Values estimated by a neural network for possibly hypothetical materials.

Crystal  Space group  Theory  Volume-specific absorption cross-section σ_abs/V of a small sphere in H₂O (400–700 nm) [μm²/μm³]
Ba4RhCu  P2/m  ML-r²SCAN  27.5
orthorhombic Ca2IrN2Rh  Pmmm, orthorhombic  ML-r²SCAN  28.9
orthorhombic CaIn5Rh2  Immm, orthorhombic  ML-r²SCAN  20.4
hexagonal Al3Ga2La3  P63/mmc, hexagonal  ML-r²SCAN  14.5
orthorhombic LaPt5Sb2  Immm, orthorhombic  ML-r²SCAN  17.0
triclinic RhSiSr2  P-1, triclinic  ML-r²SCAN  28.7
triclinic AlMoV3  P-1, triclinic  ML-r²SCAN  10.2
HfVO  Pnma  ML-r²SCAN  13.1
cubic MnRuTi2  Fm-3m, cubic  ML-r²SCAN  9.2
tetragonal CuPd4Pt5ScZn5  I4/mmm, tetragonal  ML-r²SCAN  16.1
orthorhombic AlAuLa  Imm2, orthorhombic  ML-r²SCAN  18.9
cubic Bi3CrRuSrZr6  F-43m, cubic  ML-r²SCAN  12.0